compound	symmetry	system	method	remark	(−/0) CTL above the VBM [eV]
AgBaSe3Y	Cmcm	Fe atom occupying an Y lattice site (Fe(Y))	ML-r²SCAN+rVV10 with HSE06 band edges	further charges may be stable	0.75
AsS3Sc	Pnma	Ni atom occupying a Sc lattice site (Ni(Sc))	ML-r²SCAN+rVV10 with HSE06 band edges	further charges may be stable	0.95
Cu2MgGeTe4	I-42m	Cl on Te's site	ML-HSE06 hybrid DFT	further charges may be stable	0.59
K2Ca6Hf4O15	P2/c	N on O's site	ML-HSE06 hybrid DFT	further charges may be stable	1.97
sodium hexafluoroscandate	P21/c	S atom occupying a F lattice site (S(F))	ML-r²SCAN with HSE06 band edges	further charges may be stable	5.00
GaN5Y4	Cmcm	C atom occupying a N lattice site (C(N))	ML-HSE06 hybrid DFT	further charges may be stable	0.86
AlAs5BeCaGeSi6	P-1	Al-on-Ca antisite (Al(Ca))	ML-HSE06 hybrid DFT	further charges may be stable	0.78
Ba3(PO4)2	R-3m	K on Ba's site	ML-r²SCAN with HSE06 band edges	further charges may be stable	1.27